Estimated by a model fitted to DFT

crystal; method; remark; result
film of NiB (111) [Cmcm] on FePt (001) [P4/mmm]; ML-r2SCAN+rVV10; -; interface separation energy 4.75 J/m²
film of Mo3Al2C (100) [P4132] on SrSe (100) [Fm-3m]; ML-r2SCAN+rVV10; this method failed a lab check: work of separation; interface separation energy 1.08 J/m²
film of Zr3Si (110) [P42/n] on Zr5Si3 (10-10) [P63/mcm]; ML-r2SCAN+rVV10; -; interface separation energy 3.98 J/m²
film of SrMg2As2 (0001) [P-3m1] on ZnS (0001)A [P63mc]; ML-r2SCAN+rVV10; -; interface separation energy 0.39 J/m²
P6/mmm TaB2(10-11) on P63/mmc Nd(0001); ML-r2SCAN+rVV10; -; interface separation energy 2.89 J/m²
film of CoSi (100) [P213] on AuSn (0001) [P63/mmc]; ML-r2SCAN+rVV10; -; interface separation energy 2.35 J/m²
Pm-3m RbCaF3(100) on Fd-3m Ge(100); ML-r2SCAN+rVV10; -; interface separation energy 0.44 J/m²
I4/mmm Pa(110) on Pm-3m SrMg(100); ML-r2SCAN+rVV10; -; interface separation energy 1.95 J/m²
film of Mo (111) [Im-3m] on Ag2SO4 (001) [Fddd]; ML-r2SCAN+rVV10; this method failed a lab check: work of separation; interface separation energy 2.26 J/m²
Pm-3m TmTl(100) on Pm-3m ThRh3(110); ML-r2SCAN+rVV10; -; interface separation energy 4.2 J/m²
film of SrPd2 (110) [Fd-3m] on Nb (110) [Im-3m]; ML-r2SCAN+rVV10; -; interface separation energy 3.2 J/m²
film of AuSn4 (001) [Ccce] on Tl (10-10) [P63/mmc]; ML-r2SCAN+rVV10; -; interface separation energy 1.08 J/m²
P42/mnm ZnF2(100) on Fm-3m BaTe(100); ML-r2SCAN+rVV10; -; interface separation energy 0.58 J/m²
film of Y2BiO2 (001) [I4/mmm] on GaAs (100) [F-43m]; ML-r2SCAN+rVV10; this method failed a lab check: work of separation; interface separation energy 2.08 J/m²
Sb(0001) on MoN(10−11) (δ-MoN structure); ML-r2SCAN+rVV10; this method has passed no lab check, and failed one on pairs that react; work of interfacial separation per unit area 1.58 J/m²
P63/mmc Be(10-10) on Pm-3m TiRu(111); ML-r2SCAN+rVV10; -; interface separation energy 5.15 J/m²